Machine-learning estimates, not calculations

wurtzite-structured ZnO(11−20)/Ca(111) interface by estimated r²SCAN+rVV10 (remark: this method failed a lab check: a work of adhesion's change between two substrates) -> reversible work per unit area to separate the interface into two free surfaces 2.01 J/m²
P63/mmc Zr(0001) on P6/mmm YCu5(10-10) by estimated r²SCAN+rVV10 -> work per unit area to separate the interface into two free surfaces 3.3 J/m²
YPd3(110) (Pm-3m)/Mg2NF(001) (I41/amd) by estimated r²SCAN+rVV10 (remark: this method failed a lab check: work of separation) -> work per unit area to separate the interface into two free surfaces 1.78 J/m²
Ti2C(110) (Fd-3m)/Ni3Ge(110) (Pm-3m) by estimated r²SCAN+rVV10 -> work per unit area to separate the interface into two free surfaces 5.22 J/m²
TiGe2(111) (Fddd)/NbB2(0001) (P6/mmm) by estimated r²SCAN+rVV10 -> work per unit area to separate the interface into two free surfaces 3.94 J/m²
Fm-3m LaSe(100) on Pm-3m TmAu(111) by estimated r²SCAN+rVV10 -> work per unit area to separate the interface into two free surfaces 1.48 J/m²
P63/mcm Ta5N6(0001) on R-3 ZnGeO3(0001) by estimated r²SCAN+rVV10 (remark: this method failed a lab check: work of separation) -> work per unit area to separate the interface into two free surfaces 3.38 J/m²
RaF2(111) (Fm-3m)/GaAs(110) (F-43m) by estimated r²SCAN+rVV10 -> work per unit area to separate the interface into two free surfaces 0.85 J/m²
TiAl3(101) (I4/mmm)/NaMgF3(001) (Pnma) by estimated r²SCAN+rVV10 (remark: this method failed a lab check: work of separation) -> work per unit area to separate the interface into two free surfaces 0.69 J/m²
KLaTe2(10-11) (R-3m)/La2O2Te(103) (I4/mmm) by estimated r²SCAN+rVV10 -> work per unit area to separate the interface into two free surfaces 0.69 J/m²
MoSi2(101) (I4/mmm)/RbTmO2(0001) (R-3m) by estimated r²SCAN+rVV10 (remark: this method failed a lab check: work of separation) -> work per unit area to separate the interface into two free surfaces 0.41 J/m²
W2C(111) (Pbcn)/YN(100) (Fm-3m) by estimated r²SCAN+rVV10 (remark: this method failed a lab check: work of separation) -> work per unit area to separate the interface into two free surfaces 2.77 J/m²
HoTl(110) (Pm-3m)/Nb(100) (Im-3m) by estimated r²SCAN+rVV10 -> work per unit area to separate the interface into two free surfaces 2.91 J/m²
Cs2ZrCl6(110) (Fm-3m)/Ga7Te10(01-12) (R32) by estimated r²SCAN+rVV10 -> work per unit area to separate the interface into two free surfaces 0.26 J/m²
ZrN(100) (Fm-3m)/Li3Sb(100) (Fm-3m) by estimated r²SCAN+rVV10 (remark: this method failed a lab check: work of separation) -> work per unit area to separate the interface into two free surfaces 1.43 J/m²
P63/mmc Ti(0001) on R-3m Al4C3(0001) by estimated r²SCAN+rVV10 (remark: this method failed a lab check: work of separation) -> work per unit area to separate the interface into two free surfaces 2.33 J/m²